Estimates, from a fitted model

# ML-estimated volume per atom [Å³/atom]; ML-estimated enthalpy of formation [eV/atom]; ML-estimated hardness [GPa]
ZnSiSb₂ | 27.0 -0.06 5.6
NCl3O4F10 | 14.53 -0.74 0.69
YMgGeH | 17.36 -0.66 4.72
AlH₄N₃Nd₃Yb | 13.19 -1.15 8.0
SrSi₆B₂H₆Cl₂O [Pc] | 16.58 -0.62 3.40
Cs₂NaPS₄ | 30.5 -1.21 1.17
Mn3Mo [P4/mmm] | 13.15 -0.04 6.6
Ga₂TaAg | 16.13 -0.17 3.51
La0.03Yb0.97SiAu | 19.55 -0.76 4.64
Nd₃Si₂FO₈ | 13.05 -3.67 7.9
Hg(NaS)2 | 23.7 -0.88 0.80
K4Na2ZrGe4O13 | 15.44 -2.29 4.03
Rh21Al6Sb2 | 14.17 -0.51 4.79
SmAs₂Ru₂ | 17.44 -0.81 4.59
K₄TiCrC₈Cl₃N₈ | 19.86 -0.52 1.91
Li₆Sc₂Ge₄PbO₁₆ | 11.36 -2.35 5.9